According to ML-r2SCAN with HSE06's shift, a-Ga2O3-Al2O3-WO3-SnO2 (molar ratio 55.3:20.2:17.5:7) (remark: a learned potential made the glass; this method failed a lab check) has an estimated optical gap E_opt from Tauc extrapolation of 4.13 eV.

According to ML-r2SCAN with HSE06's shift, amorphous HfO2-doped BaO (16 mol% HfO2) (remark: a learned potential made the glass; this method failed a lab check) has an estimated optical gap E_opt from Tauc extrapolation of 3.94 eV.

At the ML-r2SCAN with HSE06's shift level, amorphous Zr46S54 (remark: a learned potential made the glass; this method failed a lab check) shows an estimated optical gap E_opt from Tauc extrapolation of 2.86 eV.

At the ML-r2SCAN with HSE06's shift level, a-Al2O3-P2O5 (molar ratio 61:39) (remark: a learned potential made the glass; this method failed a lab check) shows an estimated optical gap E_opt from Tauc extrapolation of 6.74 eV.

According to ML-r2SCAN with HSE06's shift, a-SiO2-In2O3 (molar ratio 82.4:17.6) (remark: a learned potential made the glass; this method failed a lab check) has an estimated optical gap E_opt from Tauc extrapolation of 4.25 eV.

According to ML-r2SCAN with HSE06's shift, a-Sb55Te31S14 (remark: a learned potential made the glass; this method failed a lab check) has an estimated optical gap E_opt from Tauc extrapolation of 0.49 eV.

At the ML-r2SCAN with HSE06's shift level, a-Al2O3-Y2O3-Ta2O5 (molar ratio 59:29:12) (remark: a learned potential made the glass; this method failed a lab check) shows an estimated optical gap E_opt from Tauc extrapolation of 5.34 eV.

According to ML-r2SCAN with HSE06's shift, amorphous Si89Zr11 oxynitride with 39% N (remark: a learned potential made the glass; this method failed a lab check) has an estimated optical gap E_opt from Tauc extrapolation of 4.01 eV.

According to ML-r2SCAN with HSE06's shift, amorphous Hf52Na27P12Li9 oxide (remark: a learned potential made the glass; this method failed a lab check) has an estimated optical gap E_opt from Tauc extrapolation of 5.68 eV.

According to ML-r2SCAN with HSE06's shift, a-Te38Sb32S30 (remark: a learned potential made the glass; this method failed a lab check) has an estimated optical gap E_opt from Tauc extrapolation of 0.83 eV.

According to ML-r2SCAN with HSE06's shift, amorphous Zr50Zn22Si17Ta11 oxide (remark: a learned potential made the glass; this method failed a lab check) has an estimated optical gap E_opt from Tauc extrapolation of 5.10 eV.

According to ML-r2SCAN with HSE06's shift, a-Te63Ta37 (remark: a learned potential made the glass; this method failed a lab check) has an estimated optical gap E_opt from Tauc extrapolation of 1.51 eV.